# Properties predicted by machine learning for possibly hypothetical materials (not calculations)

We ran ML-GW (G0W0 from r2SCAN) on RbBa2AcF8 (space group Cmc21) and found that its predicted bandgap is 10.41 eV. When Ca6Dy9Ag2Sb9O23 (space group P3) is calculated with ML-DFT-HSE06 (remark: 4f levels left out), the predicted bandgap is 0.17 eV. When CsRb2GdF6 (space group C2/m) is calculated with ML-DFT-HSE06, the predicted bandgap is 7.51 eV. We ran ML-DFT-HSE06 on Cs2Ac2NpSe6 (space group C2/m) and found that its predicted bandgap is 2.52 eV. When O5PPt2 (space group P-4m2) is calculated with ML-DFT-HSE06, the predicted bandgap is 0.08 eV. When EuH6MgNa (space group F-43m) is calculated with ML-DFT-HSE06, the predicted bandgap is 1.83 eV. When CsK2PbCl5 (space group Immm) is calculated with ML-DFT-HSE06, the predicted bandgap is 3.95 eV. We ran ML-DFT-HSE06 on KSbZn (space group P4/nmm) and found that its predicted bandgap is 0.24 eV. We ran ML-DFT-HSE06 on La6BeCl12 (space group R-3) and found that its predicted bandgap is 0.43 eV. When CuPaTe4Tl (space group P2_1/m) is calculated with ML-DFT-HSE06, the predicted bandgap is 0.00 eV. When Bi3F5Sc2Se5 (space group P2_13) is calculated with ML-DFT-HSE06, the predicted bandgap is 2.36 eV. We ran ML-DFT-HSE06 on Ga2PtBr4Cl2 (space group C2/m) and found that its predicted bandgap is 2.45 eV.